ML estimates.

When Li₂NdIO₆ (space group No. 148) is calculated with ML-DFT-r2SCAN, the electron effective mass is 0.90 electron masses. We ran ML-DFT-r2SCAN on GeTaN₃ (space group No. 148) and found that its electron effective mass is 0.63 electron masses. We ran ML-r2SCAN+rVV10 on CsBiMgTe₃ (space group No. 11) and found that its electron effective mass is 0.34 electron masses. We ran ML-r2SCAN+rVV10 on KB₃H₈ (potassium octahydridotriborate) (space group No. 31) and found that its electron effective mass is 1.35 electron masses. We ran ML-DFT-r2SCAN on BaPa₂Al₂Pb₃O₁₂ (space group No. 11) and found that its electron effective mass is 9.6 electron masses. When AgGeF₅ (space group No. 15) is calculated with ML-DFT-r2SCAN, the electron effective mass is 0.55 electron masses. When Cd₂AuGaSe₄ (space group No. 121) is calculated with ML-r2SCAN+rVV10, the electron effective mass is 0.066 electron masses. When K₂Pd₃S₄ (space group No. 69) is calculated with ML-r2SCAN+rVV10, the electron effective mass is 0.98 electron masses. We ran ML-r2SCAN+rVV10 on CsK₂SiF₇ (space group No. 127) and found that its electron effective mass is 0.54 electron masses. When C₁₀H₁₀ClNO (space group No. 4) is calculated with ML-r2SCAN+rVV10, the electron effective mass is 5.5 electron masses. When CsInF₃ (space group No. 12) is calculated with ML-DFT-r2SCAN, the electron effective mass is 0.79 electron masses. When ScIn₃Se₆ (space group No. 115) is calculated with ML-r2SCAN+rVV10, the electron effective mass is 0.200 electron masses. We ran ML-r2SCAN+rVV10 on TcC₄H₆Se₄ (space group No. 12) and found that its electron effective mass is 4.4 electron masses. We ran ML-r2SCAN+rVV10 on NaLaZnS₃ (space group No. 63) and found that its electron effective mass is 0.69 electron masses. We ran ML-r2SCAN+rVV10 on GdTeSeBr (space group No. 166) and found that its electron effective mass is 0.61 electron masses. We ran ML-r2SCAN+rVV10 on Na₂TlYCl₆ (space group No. 148) and found that its electron effective mass is 1.70 electron masses. When Pm₃₂PN₃₁ (space group No. 8) is calculated with ML-DFT-r2SCAN, the electron effective mass is 0.32 electron masses. We ran ML-r2SCAN+rVV10 on Mo₁₈H₁₀Cl₈CuF₄N₂S₂ (space group No. 2) and found that its electron effective mass is 7.2 electron masses. We ran ML-r2SCAN+rVV10 on C18H28Br2O2 (space group P-1) and found that its electron effective mass is 5.6 electron masses. When Cs₂SrGd₂Mg₃O₈ (space group No. 139) is calculated with ML-DFT-r2SCAN, the electron effective mass is 0.66 electron masses. We ran ML-DFT-r2SCAN on Ac₂MgS₄ (space group No. 12) and found that its electron effective mass is 0.62 electron masses. When Tl3CeY2S6 (space group P-1) is calculated with ML-r2SCAN+rVV10, the electron effective mass is 2.65 electron masses. We ran ML-r2SCAN+rVV10 on Sn₄H₈N₅F₉ (space group No. 36) and found that its electron effective mass is 0.55 electron masses. We ran ML-DFT-r2SCAN on Os3Al2Ge3 (space group P-4n2) and found that its electron effective mass is 1.44 electron masses.